- NaTlMg6S8 (#225), Mg_Tl center: ML-r2SCAN with HSE06 band edges (remark: further charges may be stable) E(0/+1) - E_VBM 0.24 eV
- Mg2InPSe2 (#156), P_i center: ML-DD-RSH-CAM (remark: further charges may be stable) E(0/+1) - E_VBM 1.27 eV
- TmMoO4F (#12), Sb_O center: ML-r2SCAN with HSE06 band edges (remark: further charges may be stable; 4f levels left out) E(0/+1) - E_VBM 3.54 eV
- LiCuAl2S4 (#7), Au_Li center: ML-DD-RSH-CAM (remark: further charges may be stable) E(0/+1) - E_VBM 1.42 eV